Estimates, from a fitted model

Each compound, then its ML-estimated nanoindentation hardness [HV]
Cu1.1Zn0.7885Mg0.0415Pd0.14La0.97S2.96 = 298
Pr3Ti2Al4Ga5O22 = 1059
La1.3Tb1.7TaO7 = 826
Te0.49Se0.51 = 94
Ta0.9Si0.1C [Fm-3m] = 2764
Te2HgSe3 = 81
Lu5Al2Sn = 445
Nb4GaN3 [P63/mmc] = 432